Q: What does ML-r2SCAN+rVV10, averaged at 300 K give for monoclinic potassium scandium indium selenide (K2Sc3InSe6) (space group C2/m)?
A: The average effective mass of holes is 0.7 m_0.

Q: What does ML-HSE06 give for substitutional antimony on the sulfur site (SbS) in monoclinic Zn2P2S6 (space group C2/m) (remark: further charges may be stable)?
A: The (+1/0) charge transition level above the VBM is 1.1 eV.

Task: estimate the ML-r2SCAN+U and HSE06 result for tetragonal calcium tin tungsten oxide (CaSn2W2O12) (space group I41md).
Answer: total (electronic + ionic) dielectric constant 18

Task: estimate the ML-r2SCAN+rVV10 result for monoclinic Np2Ca3SbSe6 (space group C2/m).
Answer: m_e* 2.1 m_0

Q: What does ML-r2SCAN with HSE06 band edges give for a sulfur self-interstitial (S(i)) in tetragonal Bi3ZnAlCaS8 (space group P-4m2) (remark: further charges may be stable)?
A: The (+1/0) charge transition level above the VBM is 0.6 eV.

Task: estimate the ML-PBEsol result for a (01-11)-oriented surface of trigonal titanium indium tin carbide (Ti2InSnC) (space group P3m1).
Answer: surface energy γ 1.3 J m⁻²

Task: estimate the ML-r2SCAN result for Sn3Ir on amorphous ZrO2 with 2 O/nm² between them (remark: a learned potential made the glass).
Answer: W_sep (unrelaxed) 1.4 J m⁻²

Task: estimate the ML-r2SCAN and r2SCAN+rVV10 result for trigonal rubidium strontium zinc iodide (RbSrZnI5) (space group P-3m1).
Answer: total (electronic + ionic) dielectric constant 6.3

Q: What does ML-r2SCAN give for tetragonal ZrZnCd2 intermetallic (space group I4/mmm)?
A: The bulk modulus B_0 is 89 GPa.

Q: What does ML-r2SCAN give for LiSr2HgSnBi (space group P3m1)?
A: The E_form is -0.8 eV/atom.

Q: What does ML-r2SCAN+rVV10 give for the Ca(001)–MgGa2O4(001) interface (remark: this method failed a lab check)?
A: The W_sep is 1.3 J m⁻².

Task: estimate the ML-BEEF-vdW, on RPBE's structures result for the (01-15) surface of YTaC2 (space group R-3m).
Answer: BEEF-vdW hydrogen adsorption energy E_ads -0.8 eV

Q: What does ML-r2SCAN+rVV10 give for melt-quenched amorphous Si76H19N5 (mass density 2.151 g cm⁻³) (remark: a learned potential made the glass)?
A: The formation energy E_f is 0.1 eV/atom.

Task: estimate the ML-PBEsol+U result for tetragonal scandium vanadium oxide (ScV2O6) (space group P42/mnm) (remark: without LO-TO splitting).
Answer: ω_max(Γ) 796 cm^-1

Q: What does ML-HSEsol give for CdZn4Te5 (space group P3m1)?
A: The E_form is -0.6 eV/atom.

Task: estimate the ML-HSE06 result for a (001)-oriented surface of tetragonal Cu2LiPS4 (space group I-42m) (from the bulk band edges).
Answer: E_vac − E_VBM 5.7 eV

Q: What does ML-r2SCAN+rVV10 with HSE06 band edges give for Sb(0001) on Hf-ended SrHfO3(010) (orthorhombic perovskite structure)?
A: The n-type SBH is 3.4 eV.

Task: estimate the ML-HSE06 with spin–orbit coupling result for the In0.5625Al0.1875Ga0.25As/In0.5625Ga0.4375As0.5625Sb0.4375 heterojunction on a (001) InP substrate (remark: this method failed a lab check).
Answer: valence band discontinuity ΔE_v (positive if higher in the first layer) -0.6 eV

Task: estimate the ML-HSE06 result for a (60-1)-oriented surface of monoclinic thallium magnesium protactinium telluride (Tl3Mg2PaTe6) (space group C2/m) (from the bulk band edges).
Answer: E_vac − E_VBM 4.9 eV

Q: What does ML-r2SCAN+U+rVV10 give for rhombohedral FeGe3I6Br3 (space group R-3)?
A: The E_form is -0.4 eV/atom.

Q: What does ML-r2SCAN give for monoclinic Mg2Ir2Zn3 intermetallic (space group C2/m)?
A: The predicted energy band gap is 0.0 eV.

Task: estimate the ML-r2SCAN+rVV10 result for the (112) surface of SrAg2BiAs (space group P4/nmm).
Answer: surface energy γ 0.7 J m⁻²

Task: estimate the ML-HSE06+D3 result for tetragonal lithium tin telluride (Li2SnTe2) (space group I-42d).
Answer: predicted energy band gap 1.1 eV

Task: estimate the ML-r2SCAN with HSE06 band edges result for substitutional fluorine on the tellurium site (FTe) in orthorhombic barium tin telluride (Ba3SnTe4) (space group Pmm2) (in the growth that favours it most) (remark: further charges may be stable).
Answer: energy of defect formation with the Fermi level at the gap centre 1.3 eV

Task: estimate the ML model of a dielectric-dependent hybrid with spin–orbit coupling result for SrZr0.5Ti0.5O3/PbSn0.25Ti0.75O3 on NdScO3(001) (remark: this method failed a lab check).
Answer: conduction band discontinuity ΔE_c (positive if higher in the second layer) -0.9 eV

Task: estimate the ML-r2SCAN+U result for CoCO3F (space group P-1) (at 300 K).
Answer: κ_L (isotopically pure) 5 W/(m K)

Q: What does ML-DD-r2SCANH with spin-orbit coupling give for monoclinic Ag9Li3Te2S4 (space group C2/m)?
A: The predicted energy band gap is 0.8 eV.

Q: What does ML-r2SCAN give for a neutral O vacancy in SrEu2Ta2O9 (space group I4/mmm) (O-rich)?
A: The E_f is 3.1 eV.

Task: estimate the ML-r2SCAN+U result for the (101) surface of HfSnGeO6 (space group Pnma).
Answer: E_vac − E_VBM 7.5 eV

Task: estimate the ML-r2SCAN+rVV10 with HSE06 band edges result for P63/mmc MoS2(0001) on F-43m GaN(110).
Answer: valence band discontinuity ΔE_v (positive if higher in the film) 0.8 eV

Q: What does ML-r2SCAN give for the interface between AuLa and amorphous HfO2, with 4.5 O/nm² at the interface (remark: a learned potential made the glass; this method failed a lab check)?
A: The WF_eff is 3.6 eV.

Q: What does ML-r2SCAN+rVV10 give for orthorhombic Ag2BaSnSe4(001) with a hexagonal Nb4AlC3(0001) overlayer (remark: this method failed a lab check)?
A: The W_sep is 2.4 J m⁻².